Note: every value here is a machine-learned estimate of the named method's result; none was calculated or measured. Some random noise has been added.

Going by estimated HSE06, the binding energy for a single O interstitial in the first coordination shell of the Cl_i defect in zinc-blende CdTe (remark: all defects neutral) should be about 0.7 eV.
For reference, the estimated r2SCAN work of separation (relaxed, with the impurity staying on whichever surface gives the lower energy) for the Zr(0001)/Hf-ended HfB2(0001) (aluminium diboride structure) interface after the addition of 3.4 H atoms per square nanometre (remark: not checked against measurements) is about 3.5 J/m2.
With estimated r2SCAN, the segregation energy (dopant energy at the best interface site minus that inside the semiconductor) for the Sr5Ge3/SiGe(001) heterointerface hosting the Bi-on-Si substitution (remark: an idealized interface) is about -1.27 eV.
The estimated r2SCAN data give the best-site segregation energy (interface minus semiconductor interior) for a substitutional Ga atom at the interface between Rh2Ge (Co2Si type) and Ge(111) (remark: an idealized interface) as -0.44 eV.
Q: What is the estimated r2SCAN+rVV10 impurity-modified work of separation for scheelite-type CaMoO4(112) covered first with an amount of B equivalent to 0.43 ML and then with Ag(111) (remark: this method failed a lab check: a work of adhesion's change between two substrates)? A: 0.37 J/m2.
The estimated r2SCAN+rVV10 prediction for the relaxed separation work of Al(111) on B-ended AlB2(0001) (aluminium diboride structure) with 8.6 atoms/nm² of C where the two meet (remark: this method has passed no lab check, and failed one on pairs that react) is 1.6 J/m².
The estimated r2SCAN prediction for the work of separation (relaxed separated slabs minus the joined interface, per unit area, with the impurity on its preferred side) of Sc(0001)/W2C(111) (ζ-Fe2N structure) with 1.2e15 atoms/cm² of P between film and substrate (remark: not checked against measurements) is 1.43 J/m².
Q: What is the estimated r2SCAN relaxed work of separation for the Nb(110)/Ta-ended tungsten carbide-type TaN(0001) interface after the addition of Cl at a dose of 7.2e14 cm^-2 (remark: not checked against measurements)? A: 0.1 J/m².
Modelling the Ni(111)/α-silicon nitride-type Si3N4(0001) junction incorporating 1.9 S atoms per square nanometre (remark: not checked against measurements) with estimated r2SCAN, one finds that the relaxed work of adhesion is 1.45 J/m².
If estimated r2SCAN is used for one Te atom in place of a host Si atom at the interface that SiGe(110) forms with Zr2Si (relaxed from COD 2310931) (remark: an idealized interface), the resulting segregation energy (best interface site versus semiconductor bulk, negative values favour pile-up) is -2.4 eV.
As for Si at a site normally held by P adjacent to the Si_Ga substitutional defect in zinc-blende GaP, the neutral-pair binding energy (positive when the pair is more stable than its separate neutral parts) with estimated HSE06 comes out at 1.8 eV.
In estimated r2SCAN, the interfacial segregation energy associated with Mg substituting for Si at the interface of Ru on Si(111) (remark: an idealized interface) is -3.2 eV.
Method: estimated HSE06; property: binding energy (neutral pair relative to its separate neutral parts, positive if bound); structure: a complex of Ag at a site normally held by Si and W at an interstitial site at nearest-neighbour separation in Si; value: about 1.7 eV.
The estimated HSE06 functional places the neutral binding energy (referenced to the two isolated neutral defects, positive if pairing is favoured) for Si on the Ce sublattice directly beside interstitial Cl in fluorite CeO2 at 3.41 eV.
For C40-type TaSi2(0001) covered first with P at 10.2 atoms per nm² and then with Cu(001) (remark: not checked against measurements), the relaxed separation energy per unit area at the estimated r2SCAN level of theory is 1.94 J/m².
